Surrogate-model predictions

According to surrogate HSE06, an Al-on-Hf substitution adjacent to a vanadium interstitial in o-hafnia (Pca2_1) (remark: shallow levels aren't counted) has a transition level above valence band (+3/+2) of 0.35 eV.